Surrogate-model predictions

crystal	symmetry	case	functional	remark	result
rutile TiO2	P42/mnm, tetragonal	(F_{i} + Hf_{Ti}) complex	surrogate HSE	shallow levels aren't counted	transition level ε(-/0) measured down from the CBM 2.7 eV
diamond-cubic Ge	Fd-3m	Pd on Ge's site next to Se on Ge's site	surrogate HSE	shallow levels aren't counted	transition level ε(0/+) measured from the VBM 0.18 eV
β-Ga2O3	-	(Ga_{i} + Cu_{i}) complex	estimated HSE	shallow levels aren't counted	transition level ε(0/2+) measured from the VBM 4.09 eV
monoclinic ZrO2	P21/c, monoclinic	(Na_{Zr} + Mo_{Zr}) complex	ML-estimated HSE	shallow levels aren't counted	transition level ε(2-/-) measured from the VBM 3.41 eV
GaN	-	(Mn_{Ga} + Ge_{Ga}) complex	ML-estimated HSE	shallow levels aren't counted	transition level ε(+/2+) measured down from the CBM 2.79 eV
Si	-	(O_{i} + Br_{Si}) complex	ML-predicted HSE	-	E_bind (> 0 is attractive) for Br_{Si}[0] + O_{i}[0] → (Br_{Si}–O_{i})[0] 0.44 eV
4H-SiC	P63mc, hexagonal	(Mg_{Si} + B_{C}) complex	surrogate HSE	shallow levels aren't counted	transition level ε(+/2+) measured down from the CBM 3.03 eV
monoclinic HfO2	P21/c	Cd on Hf's site next to Mg on Hf's site	surrogate HSE	-	E_bind (> 0 is attractive) for Cd_{Hf}[0] + Mg_{Hf}[+] → (Cd_{Hf}–Mg_{Hf})[+] 0.83 eV
AlN	-	(Se_{N} + O_{N}) complex	estimated HSE	shallow levels aren't counted	transition level ε(0/2+) measured from the VBM 4.29 eV
ordered Hf0.5Zr0.5O2	Pc, monoclinic	(Li_{Zr} + Be_{Zr}) complex, an ordered alloy	surrogate HSE	-	E_bind (> 0 is attractive) for Fermi level in the middle of the gap -0.49 eV
zinc-blende ZnSe	F-43m	Mo on Zn's site next to interstitial Na	ML-estimated HSE	-	E_bind (> 0 is attractive) for Mo_{Zn}[0] + Na_{i}[+] → (Mo_{Zn}–Na_{i})[+] 0.21 eV
alpha-quartz SiO2	-	(Si_{i} + Cr_{i}) complex	ML-predicted HSE	shallow levels aren't counted	transition level ε(3+/4+) measured from the VBM 1.07 eV
GaAs	-	(Na_{Ga} + Hf_{Ga}) complex	ML-estimated HSE	-	E_bind (> 0 is attractive) for Fermi level in the middle of the gap 0.62 eV
CuAu-I ordered In0.5Ga0.5As	P-4m2, tetragonal	(Va_{As} + Ti_{Ga}) complex, an ordered alloy	ML-predicted HSE	shallow levels aren't counted	transition level ε(0/2+) measured from the VBM 0.44 eV
wurtzite BeO	-	(Ta_{Be} + B_{Be}) complex	estimated HSE	shallow levels aren't counted	transition level ε(3-/2-) measured from the VBM 8.43 eV
C	Fd-3m, cubic	(Hf_{C} + As_{C}) complex	ML-estimated HSE	-	E_bind (> 0 is attractive) for As_{C}[0] + Hf_{C}[0] → (As_{C}–Hf_{C})[0] -0.75 eV
fluorite CaF2	-	(Na_{i} + Y_{Ca}) complex	estimated HSE	-	E_bind (> 0 is attractive) for neutral defects 1.46 eV
LaAlO3	R-3c, rhombohedral	Sn hopping between interstitial positions, rhombohedral, q=+2	ML-predicted r²SCAN	-	migration barrier 1.56 eV
InP	-	vacancy-mediated Se diffusion on the P sublattice, q=+1	ML-predicted HSE	-	migration barrier 2.33 eV
beta-Si3N4	P63/m, hexagonal	(Te_{N} + Ge_{Si}) complex	ML-HSE	-	E_bind (> 0 is attractive) for Fermi level at the conduction band minimum 0.47 eV
Sc2O3	Ia-3, cubic	Br hopping between interstitial positions, bixbyite, q=+1	ML-estimated HSE	-	migration barrier 1.44 eV
BN	F-43m	Hf on B's site next to a vacancy of B	ML-predicted HSE	-	E_bind (> 0 is attractive) for Hf_{B}[+] + Va_{B}[2-] → (Hf_{B}–Va_{B})[-] 3.38 eV
InGaZnO4	P2/m, monoclinic	(N_{i} + Sc_{In}) complex, an ordered alloy	ML-predicted HSE	shallow levels aren't counted	transition level ε(+/2+) measured from the VBM 1.1 eV
corundum (Al2O3)	-	(Mo_{Al} + Lu_{Al}) complex	ML-predicted HSE	-	E_bind (> 0 is attractive) for neutral defects 0.2 eV
TaN	P-6m2, hexagonal	vacancy-mediated Mo diffusion on the N sublattice, WC-type	ML-predicted r²SCAN	-	migration barrier 4.85 eV
rutile SnO2	P42/mnm	Al on Sn's site next to Cd on Sn's site	surrogate HSE	-	E_bind (> 0 is attractive) for Fermi level in the middle of the gap 0.02 eV
ZnO	-	(Re_{Zn} + Cd_{Zn}) complex	ML-estimated HSE	-	E_bind (> 0 is attractive) for Cd_{Zn}[0] + Re_{Zn}[+] → (Cd_{Zn}–Re_{Zn})[+] 0.15 eV
In2O3	Ia-3, cubic	Ge hopping between interstitial positions, bixbyite, q=+4	ML-r²SCAN	-	migration barrier 1.49 eV
ZnTe	F-43m	W migration by the vacancy mechanism, zinc-blende, on Zn's site, paired with a vacancy of Zn, charge -2	surrogate HSE	-	migration barrier 1.66 eV
hafnon (HfSiO4)	-	(Na_{Si} + Mg_{Hf}) complex	ML-HSE	shallow levels aren't counted	transition level ε(2-/-) measured from the VBM 1.94 eV
CdTe	-	(Br_{Te} + Be_{Cd}) complex	ML-predicted HSE	-	E_bind (> 0 is attractive) for Be_{Cd}[0] + Br_{Te}[+] → (Be_{Cd}–Br_{Te})[+] 0.01 eV
ZnS	F-43m, cubic	Ti hopping between interstitial positions, zinc-blende, q=+2	surrogate HSE	-	migration barrier 1.28 eV